Crystal  Space group  Functional  m*_DOS (electrons) [m₀]
CsCr(NH₃)₆(BrO₄)₂Br₂  R3̄  ML-r2SCAN+U+rVV10  4.4